These calculated values have been blurred a little, so none is exact

Within approximate HSE06, F on S's site next to F on S's site in 2H-MoS2 [P63/mmc] is found to have an acceptor ionization energy (-/0) of 1.3 eV.

Mg on Si's site next to vanadium (V, which isn't a vacancy) on Si's site in 4H-SiC [P63mc] was studied in approximate HSE06, where its (2-/-) thermodynamic transition level above the valence band edge equals 1.87 eV.

Within approximate HSE06, Al-site Ga complexed with an O self-interstitial (Ga_{Al}–O_{i}) in sapphire (aluminum(III) oxide) (remark: the host may rearrange around Ga_Al–O_i(+2)) is found to have a (+/2+) thermodynamic transition level above the valence band edge of 0.1 eV.

N on O's site next to a vacancy of O in ZrSiO4 [I41/amd] was studied in approximate HSE06 (remark: N_O–v_O(+1) has rearranged away from the named sites), where its (+/2+) thermodynamic transition level above the valence band edge equals 1.83 eV.

Within approximate HSE06, As on C's site next to N on C's site in C [Fd-3m] is found to have a (0/+) thermodynamic transition level above the valence band edge of 2.85 eV.

Within approximate HSE06, the vacancy complexed with a Li interstitial defect (V_{Si}–Li_{i}) in diamond cubic elemental silicon (remark: the atom fills the vacancy) is found to have a (0/+) thermodynamic transition level above the valence band edge of 0.22 eV.

Within approximate HSE06, Y on Ge's site in α-quartz GeO2 [P3121] (remark: Y_Ge can rearrange into a lower defect; the host may rearrange around Y_Ge(+1)) is found to have a (0/+) thermodynamic transition level above the valence band edge of 0.7 eV.

Hf-site Y complexed with Hf-site Y (Y_{Hf}–Y_{Hf}) in ferroelectric orthorhombic hafnium(IV) oxide was studied in approximate HSE06, where its (2-/0) thermodynamic transition level above the valence band edge equals 0.59 eV.

Within approximate HSE06, Hf-site La complexed with Hf-site Ta (La_{Hf}–Ta_{Hf}) in hafnium zirconate (HfZrO4) [Pc] (alloy in an ordered configuration) (remark: some electrons of La_Hf–Ta_Hf(-3) may be the host's own; some electrons of La_Hf–Ta_Hf(-4) may be the host's own) is found to have a (4-/3-) thermodynamic transition level above the valence band edge of 5.32 eV.

Si on N's site next to interstitial H in β-Si3N4 [P63/m] was studied in approximate HSE06, where its (0/2+) thermodynamic transition level above the valence band edge equals 1.75 eV.

Al-site Be complexed with Al-site Mg (Be_{Al}–Mg_{Al}) in wurtzite aluminium nitride was studied in approximate HSE06, where its (0/+) thermodynamic transition level above the valence band edge equals 0.04 eV.

A substitutional Sn atom complexed with a F interstitial defect (Sn_{Ge}–F_{i}) in diamond-cubic germanium [Fd-3m] was studied in approximate HSE06, where its (-/+) thermodynamic transition level above the valence band edge equals 0.32 eV.